All values below are estimates from a machine-learned model of what the named method would give, not calculations or measurements. Some random noise has been added.

We report the ML-HSE06 defect-pair binding energy (all species neutral, positive for attraction) for the Li-on-Ge substitution with the F-on-Si substitution as its nearest neighbour in SiGe as 3.4 eV.
We report the ML-r2SCAN segregation energy per dopant atom for the amorphous Sc0.9Hf0.1O1.55/Si(001) interface with an interstitial Li atom (remark: an idealized interface; a learned potential made the glass) as -1.77 eV.
Question: For an interface between LaGe and Si(001) containing a substitutional Ga atom (remark: an idealized interface), what is the segregation energy per atom (most stable interface position minus a position inside the semiconductor) in ML-r2SCAN? Answer: about -0.74 eV.
Within ML-HSE06, the defect-defect binding energy for germanium containing one In atom in place of a host Ge atom and Al on the Ge sublattice as nearest neighbours (remark: all defects neutral) comes to about 0.2 eV.
Question: For one F atom in an interstitial position at the Ge(111) face beneath a layer of Ni2Si (remark: an idealized interface), what is the segregation energy in ML-r2SCAN? Answer: -1.45 eV.
With the ML-r2SCAN+rVV10 functional, the relaxed work of separation (impurity left on the energetically preferred surface) for In(101) on N-ended tungsten carbide-type TaN(0001) with 6.0e14 atoms/cm² of N where the two meet (remark: this method has passed no lab check, and failed one on pairs that react) works out to 1.8 J/m².
With exchange and correlation described by ML-r2SCAN, the relaxed interfacial work of separation for Ru(0001) deposited over 13.8 atoms/nm² of Cl on La2SiO5(-101) (X1 oxyorthosilicate structure) (remark: not checked against measurements) is 0.44 J/m2.
The ML-r2SCAN number for the segregation energy (final minus initial energy as the dopant leaves the semiconductor interior for the best interface site) of an interstitial Zn atom sitting between the Be (hcp) film and the Ge(110) surface (remark: an idealized interface) is -1.95 eV.
Note that the ML-HSE06 pair binding strength (energy by which the neutral pair lies below its separate neutral constituents) for the nearest-neighbour pair of interstitial Co and Al occupying one Ge site in Ge is 1.3 eV.
For a single Hf interstitial in the first coordination shell of the Bi-on-Ge substitution in germanium, ML-HSE06 gives the neutral complex binding energy as about 0.16 eV.
